Estimates for ideal, clean interfaces

Crystal, Functional, Remark, Work per unit area to separate the interface into two free surfaces [J/m2]
cubic SnF3(100) on top of orthorhombic PtGeSe(010), ML-r2SCAN+rVV10, -, 0.4
P-3m1 Ag2F(10-10) on F-43m GaAs(110), ML-r2SCAN+rVV10, this method failed a lab check: work of separation, 1.5
cubic Mo(100) on top of tetragonal ZrSiO4(100), ML-r2SCAN+rVV10, this method failed a lab check: work of separation, 1.6
hexagonal TiB2(10-12) on top of cubic TiW(100) [bcc (100)], ML-r2SCAN+rVV10, -, 5.2
R32 Ni3Se2(10-11) on Pm-3m Ti3AlC(100), ML-r2SCAN+rVV10, -, 3.1
rhombohedral LiPb(11-20) on top of TaN(10-11) [P-62m], ML-r2SCAN+rVV10, -, 1.8
Pm-3m Cu3Au(100) on Fd-3m Y2Ti2O7(100), ML-r2SCAN+rVV10, this method failed a lab check: work of separation, 1
cubic CoAl(110) on top of hexagonal Pt2Si3(0001), ML-r2SCAN+rVV10, -, 2.9
I-42m Cu2CdGeSe4(001) on I-42d ZnSnP2(100), ML-r2SCAN+rVV10, -, 0.4
rhombohedral NiS(02-21) on top of cubic PrHg(110), ML-r2SCAN+rVV10, -, 2.5
monoclinic Cu6Sn5(100) on top of cubic LiTl(100), ML-r2SCAN+rVV10, -, 1.5
cubic ScPd3(100) on top of tetragonal SrMoO4(001), ML-r2SCAN+rVV10, this method failed a lab check: work of separation, 1.4